Output of a DFT surrogate for possibly hypothetical materials (not simulated directly)

ML-r2SCAN+rVV10 run on β-Mo2N (100) on a tetragonal Ba2OTe (001) substrate (remark: this method failed a lab check) finished: work of interfacial separation = 0.85 J/m2
ML-r2SCAN+rVV10 run on tetragonal ZnSnP2 (100) on an antiperovskite Sr3BiN (100) substrate (remark: this method failed a lab check) finished: work of interfacial separation = 1.45 J/m2